Approximate values from a learned model for possibly hypothetical materials (not simulated directly).

We ran ML-r2SCAN on VMo5Si2 (space group P-4m2) and found that its plasma frequency is 4.8 eV.

We ran ML-r2SCAN+rVV10 on the interface between potassium(110) and lanthanum oxide (0001) (A-type sesquioxide type) (remark: this method failed a lab check) and found that its interface separation energy is 0.3 J/m^2.

We ran ML-r2SCAN on rhombohedral Cd<sub>2</sub>Cu<sub>3</sub>Zn (space group R-3m, no. 166) and found that its estimated E<sub>gap</sub> is 0.0 eV.

We ran an ML model of a learned potential on S-Sb-As-Si glass (9 at.% Sb, 7 at.% As and 4 at.% Si, balance S) and found that its density ρ is 2.6 g cm⁻³.

We ran ML-r2SCAN+rVV10 on tetragonal CuMnAs(001) on a hexagonal lanthanum(10-10) substrate (remark: this method failed a lab check) and found that its work of separation per unit area is 2.9 J/m^2.

We ran ML-r2SCAN on monoclinic Cl<sub>3</sub>La<sub>5</sub>O<sub>10</sub>Se<sub>2</sub> (space group C2/m, no. 12) and found that its static ε<sub>r</sub> is 18.

When Na migration by the vacancy mechanism in Na2B2TeS3 (space group C2) (charge: 1, path: the easiest) is calculated with ML-HSE06 on a learned potential's paths, the activation energy for migration is 0.2 eV.

When a C<sub>Sb</sub> center in rhombohedral CdInSbTe (space group R3m, no. 160) is calculated with ML-HSE06 (remark: further charges may be stable), the (0/-1) CTL above the VBM is 0.0 eV.

When the (110) surface of Na4LaTiCo2O8 (space group P-1) is calculated with ML-r2SCAN, the ionization potential is 3.3 eV.

When Sr3TeO6 (space group P21/c) is calculated with ML-r2SCAN+U (remark: without LO-TO splitting), the highest-frequency Γ mode without LO–TO splitting is 715 cm⁻¹.

When the interface between magnesium(0001) and yttrium orthovanadate (100) (zircon type) is calculated with ML-r2SCAN+rVV10 (remark: this method failed a lab check), the interface separation energy is 0.9 J/m^2.

When orthorhombic Pt<sub>5</sub>S<sub>3</sub>Se<sub>8</sub>Y<sub>4</sub> (space group Pmma, no. 51) is calculated with ML-r2SCAN+rVV10 (remark: without LO-TO splitting), the highest-frequency Γ mode without LO–TO splitting is 364 cm⁻¹.

We ran ML-HSE06 on Hf on Sm's site in Sm2Ti2O5S2 (space group I4/mmm) (remark: further charges may be stable; 4f levels left out) and found that its (+1/0) CTL above the VBM is 2.0 eV.

We ran ML-r2SCAN+U on triclinic F<sub>12</sub>Gd<sub>4</sub>Lu<sub>3</sub>Mo<sub>3</sub>O<sub>5</sub> (space group P-1, no. 2) and found that its bulk modulus is 100 GPa.

We ran ML-r2SCAN on trigonal Hf<sub>2</sub>S<sub>4</sub>Zn (space group P-3m1, no. 164) and found that its bulk modulus is 48 GPa.

When SiLaAlON glass (22.9 at.% Si, 15.7 at.% La, 1.6 at.% Al, 35.9 at.% O and 23.9 at.% N) is calculated with ML-r2SCAN (remark: a learned potential made the glass), the ΔE<sub>form</sub> is -2.5 eV atom⁻¹.